crystal; symmetry; method; K0 [GPa]
CsTl3Cd6Te8; P-3m1; ML-r2SCAN+rVV10; 27